Estimates, from a fitted model

# ML-estimated energy gap [electron-volts]
O10Sc2SrZr3 5.07
Al0.71Co0.29N (P6_3mc, No. 186) 2.73
Ga0.7In0.3Se 1.70
Au2O 1.85
Cs2AgBi0.4Sb0.6Br6 2.14
CsBi0.08Sb0.92S2O8 4.27
AsCa3F3 (Pm-3m, No. 221) 3.37
Sm2S0.75Te2.25 1.06
La2Se5Sn 0.77
Ag2GeTeO6 2.21
Hg0.99Cd0.01S 1.76
InMo2O8Ta 1.18
Zn0.6Mn2.4O4 2.00
NiO0.94F0.06 3.84
Mn2NaNb3O10 (P2_1/m, No. 11) 2.41
TiCo0.62Ni0.38O3 2.23
P21/c Si0.2Hf0.8Se2 1.24
MgBa2HgSe4 2.09
FeO2SeY (Cmc2_1, No. 36) 1.32
K2Ga3AgS5.98O0.02 (C2/c, No. 15) 2.72
I6Rb2S 1.51
K2Er2Ge3O10 4.94
Li4.54Sc0.46TeO6 4.65
AgBa4GaSe6 2.31
Br2Cl4IrRb2 (Fm-3m, No. 225) 1.58
GaInSb4Tl2 0.05
In0.4Ga0.6As0.62P0.38 1.40
In7S6Se2 1.10
Tl0.8Cu0.2BiTe2 0.29
CoDyN3 0.86
RbYBaSe3 3.00
S0.9Te0.1 2.27